Machine-learning estimates, not calculations

The Ag_Mo-Al_Mo pair in 2H-MoS2 was studied in ML-HSE06 (remark: shallow levels aren't counted), where its transition level above valence band (0/-1) equals 0.09 eV. The Ca_Ge substitutional defect next to a single As atom replacing Ge in α-Ge was studied in estimated HSE06 (remark: shallow levels aren't counted), where its +1/-1 level relative to the VBM equals 0.1 eV. Within ML-HSE06, the B_Si-Sr_Si pair in β-Si3N4 (remark: shallow levels aren't counted) is found to have a +1/0 thermodynamic level (from VBM) of 0.58 eV. The first-neighbour pair formed by As on the O sublattice and the Ga-on-Si substitution in zircon-type ZrSiO4 was studied in ML-estimated HSE06 (remark: shallow levels aren't counted), where its transition level above valence band (+1/0) equals 2.48 eV.